Estimates, from a fitted model

Table. ML-estimated Debye temperature θ_D [K].
GeO = 380
KS2 = 210
Rh0.98Gd0.02GaAl = 390
TiPt2Sn [I4/mmm, No. 139] = 190
Ca0.98Fe0.02O = 640
AlNiCrN = 530
Au0.2Ni0.8 = 340
Mo0.4W0.6 = 400
Hf3Fe4Sb5 = 280
SmTe3 = 180
YCu2Fe2Se2O4 = 310
K3AsS4 = 200
Er0.7Bi4.3S7 = 200
Ta4Fe3Te16 = 160
Pr2Co5Ge4 = 380
Ca9Li3In2As9 = 310
Ba2YCu2.8Mn0.2O6.85 = 400
LuTlGa4 = 210
ErMo2Pt5 = 320
TlRu3 = 230
Co19Si12 = 530
MoSn2S6 [P42/mnm, No. 136] = 260
InSnPSe = 200
Zr4Mn2O [Fd-3m] = 310
Sc6N5 [C2/m, No. 12] = 750
SrNi2B9 = 740
Ba0.17K0.83SbO3 = 430
DySi3Ru = 380
Te6S11Br2 = 160
Cu2SiO4 = 480
SrBa2Sb2 = 160
Mo5P1.69B1.31 = 480